Machine-learning estimates for materials that may not exist.

Ca3Ag3P (Cmcm) by ML-r²SCAN => interband ε2 at 3 eV 6.37